chromium in ruthenium at 550 K by ML-r2SCAN -> free energy of segregation to grain boundaries -0.2 eV
Ba<sub>2</sub>LuO<sub>5</sub> [P4/mmm] by ML-r2SCAN -> bulk modulus 85 GPa
ML HfSe<sub>2</sub> contacted by Al(111) by ML-r²SCAN+rVV10 with HSE06 band edges (remark: this method failed a lab check) -> electron barrier 0.2 eV
rhombohedral ZnGeO<sub>3</sub>(0001) covered by cubic NaCl(100) by ML-r²SCAN+rVV10 with HSE06 band edges -> valence offset (film less substrate) -0.4 eV
NbBi<sub>7</sub>Ag<sub>8</sub>F<sub>32</sub> [I4/mmm] by ML-HSE06 -> electronic permittivity 3.0
cubic YB<sub>6</sub>(110)/tetragonal BPO<sub>4</sub>(100) interface by ML-r²SCAN+rVV10 with HSE06 band edges (remark: this method failed a lab check) -> electron barrier 2.7 eV
amorphous W<sub>11</sub>B<sub>81</sub>P<sub>8</sub> by ML-r2SCAN (remark: a learned potential made the glass) -> formation energy 0.0 eV/atom
Cr<sub>2</sub>Mo<sub>3</sub>V<sub>4</sub> [C2/m] by ML-r²SCAN+rVV10 -> shear modulus 78 GPa
InLa<sub>3</sub>Te<sub>6</sub> [Pnnm] by ML-r²SCAN+rVV10 -> hole mass 0.6 m_e
Y<sub>3</sub>InN<sub>4</sub> [Cm], S-for-N substitution, in the growth limit that most favours this defect by ML-r²SCAN with HSE06 band edges (remark: further charges may be stable) -> formation energy with Fermi level in mid gap 0.6 eV
AlGaN (56.25% Al)/In<sub>0.125</sub>Al<sub>0.5625</sub>Ga<sub>0.3125</sub>N heterojunction (substrate: Al<sub>0.1875</sub>Ga<sub>0.8125</sub>N(0001)) by ML-HSE06 with spin–orbit coupling (remark: this method failed a lab check) -> hole barrier from the first layer into the second -0.2 eV
amorphous Fe<sub>52</sub>Co<sub>20</sub>Ta<sub>12</sub>B<sub>16</sub> by ML-r2SCAN (remark: a learned potential made the glass) -> formation energy 0.0 eV/atom